| crystal | space group | method | second-order elastic constant C33 [GPa] |
|---|---|---|---|
| CaMgSeSO8 | Fmm2 | ML-r2SCAN | 140 |
| Hf2Si3Mo2Rh2 | P4mm | ML-r2SCAN | 357 |
| Bi2V3Al | P6_3/mmc | ML-r2SCAN | 132 |
| Se12Na22N2O2S2 | P-1 | ML-r²SCAN+rVV10 | 48 |
| Mg7Ge7Bi7P | I-4m2 | ML-r²SCAN+rVV10 | 69 |
| RbNaMgO2 | C2/c | ML-r²SCAN+U | 102 |
| La5Al2Bi | I4/mcm | ML-r2SCAN | 52 |
| Sb4Te2P3Au3 | Cmcm | ML-r²SCAN+rVV10 | 92 |